# Surrogate-model predictions for real and hypothetical materials

ML-r2SCAN+rVV10 predicts that TbInZrS5 (C2/m) (remark: 4f levels left out) has a predicted energy band gap of 1.40 eV.

ML-r2SCAN+rVV10 gives amorphous Zr77Au23 oxynitride with 50% N (remark: a learned potential made the glass) an E-modulus of 131 GPa.